Estimates for ideal, clean interfaces

P-3m1 Ta2C(0001) on Fm-3m SrO(100)
functional: ML-r2SCAN+rVV10
remark: this method failed a lab check: work of separation
work of interfacial separation: 1.04 J/m²

cubic CdSe(100) with a hexagonal YCu5(0001) overlayer
functional: ML-r2SCAN+rVV10
remark: this method failed a lab check: work of separation
work of interfacial separation: 1.99 J/m²

tetragonal Bi2O2Te(112) with a TaN(10-10) (P-6m2) overlayer
functional: ML-r2SCAN+rVV10
remark: this method failed a lab check: work of separation
work of interfacial separation: 0.48 J/m²

orthorhombic GdAlO3(001) with a tetragonal V8N(100) overlayer
functional: ML-r2SCAN+rVV10
remark: this method failed a lab check: work of separation
work of interfacial separation: 2.72 J/m²

cubic BeS(100) with a cubic PtAl(100) overlayer
functional: ML-r2SCAN+rVV10
remark: this method failed a lab check: work of separation
work of interfacial separation: 1.75 J/m²

cubic HfRu(110) with a cubic ScS(100) overlayer
functional: ML-r2SCAN+rVV10
work of interfacial separation: 1.96 J/m²

tetragonal SnF4(001) with an orthorhombic Sb2Se3(100) overlayer
functional: ML-r2SCAN+rVV10
work of interfacial separation: 0.19 J/m²

wurtzite-derived Mg2PN3(100) with an orthorhombic RuB2(001) overlayer
functional: ML-r2SCAN+rVV10
remark: this method failed a lab check: work of separation
work of interfacial separation: 1.77 J/m²

tetragonal BaMoO4(101) with a hexagonal Hf(10-10) overlayer
functional: ML-r2SCAN+rVV10
remark: this method failed a lab check: work of separation
work of interfacial separation: 1.65 J/m²

orthorhombic AlGaN2(110) [wurtzite (10-10)] with a marcasite-type CuSe2(001) overlayer
functional: ML-r2SCAN+rVV10
remark: this method failed a lab check: work of separation
work of interfacial separation: 1.34 J/m²

rhombohedral Bi2Te2S(0001) with a TiSi2(111) (Fddd) overlayer
functional: ML-r2SCAN+rVV10
remark: this method failed a lab check: work of separation
work of interfacial separation: 0.42 J/m²

chalcopyrite CuInTe2(110) with a cubic TiRu(110) overlayer
functional: ML-r2SCAN+rVV10
remark: this method failed a lab check: work of separation
work of interfacial separation: 2.21 J/m²

cubic NbO(100) with a fcc Rh(111) overlayer
functional: ML-r2SCAN+rVV10
work of interfacial separation: 5.13 J/m²

Fm-3m NbN(100) on P-6m2 MoP(10-10)
functional: ML-r2SCAN+rVV10
work of interfacial separation: 3.17 J/m²

rock-salt NaI(100) with an orthorhombic BaI2(001) overlayer
functional: ML-r2SCAN+rVV10
work of interfacial separation: 0.25 J/m²

hexagonal WN(10-12) with a tetragonal FePt(001) overlayer
functional: ML-r2SCAN+rVV10
work of interfacial separation: 5.33 J/m²

tetragonal CuAu(001) with an orthorhombic PtGe2(110) overlayer
functional: ML-r2SCAN+rVV10
work of interfacial separation: 2.85 J/m²

Pd(001)/trigonal boria-type B2O3(01−11) interface
functional: ML-r2SCAN+rVV10
remark: this method failed a lab check: a work of adhesion's change between two substrates
work of separation (WoS): 0.5 J/m²

Re(0001)/MnP-type NiGe(111) interface
functional: ML-r2SCAN+rVV10
remark: this method has passed no lab check, and failed one on pairs that react
work of separation (WoS): 3.93 J/m²

tetragonal Bi2O2Se(112) with a hexagonal ZnO(0001)A overlayer
functional: ML-r2SCAN+rVV10
work of interfacial separation: 1.45 J/m²

I4/mmm Pt2Si(112) on P213 PdGa(110)
functional: ML-r2SCAN+rVV10
work of interfacial separation: 2.81 J/m²

rhombohedral RbNdS2(0001) with a Heusler Co2MnSn(100) overlayer
functional: ML-r2SCAN+rVV10
remark: this method failed a lab check: work of separation
work of interfacial separation: 0.5 J/m²

hexagonal BN(0001) with a rhombohedral KPrS2(0001) overlayer
functional: ML-r2SCAN+rVV10
work of interfacial separation: 0.23 J/m²

Pm-3m Sc3InN(111) on R-3m PdCoO2(0001)
functional: ML-r2SCAN+rVV10
work of interfacial separation: 5.56 J/m²

half-Heusler LiAlSi(110) with a tetragonal Cu2HgSiTe4(110) overlayer
functional: ML-r2SCAN+rVV10
work of interfacial separation: 0.91 J/m²

Ti(0001) on TaN(10−10) (tungsten carbide structure)
functional: ML-r2SCAN+rVV10
remark: this method has passed no lab check, and failed one on pairs that react
work of separation (WoS): 4.51 J/m²

tetragonal CoPt(101) with a cubic LaRu2(110) overlayer
functional: ML-r2SCAN+rVV10
work of interfacial separation: 3.66 J/m²

Pm-3m SrHg(111) on Pm-3n Mo3Ga(110)
functional: ML-r2SCAN+rVV10
work of interfacial separation: 2.49 J/m²

cubic BaNbO3(100) with an orthorhombic CrB(010) overlayer
functional: ML-r2SCAN+rVV10
work of interfacial separation: 5.26 J/m²

loellingite FeAs2(001) with an antifluorite Be2C(111) overlayer
functional: ML-r2SCAN+rVV10
work of interfacial separation: 1.44 J/m²

P4/mmm FePt(101) on R-3m Y2C(0001)
functional: ML-r2SCAN+rVV10
work of interfacial separation: 3.47 J/m²

Rh(111) on Ti-ended Ti5Si3(10−11) (Mn5Si3 structure)
functional: ML-r2SCAN+rVV10
remark: this method has passed no lab check, and failed one on pairs that react
work of separation (WoS): 5.24 J/m²